A fitted model's guesses for possibly hypothetical materials

[ML-r2SCAN+rVV10] cubic MgS (100) on top of orthorhombic Ca2Sn (101) (remark: this method failed a lab check): work of separation W_sep = 0.74 J/m2
[ML-r2SCAN+rVV10] tetragonal Ba2Nb5O9 (001) on top of tetragonal BPO4 (100) (remark: this method failed a lab check): work of separation W_sep = 0.68 J/m2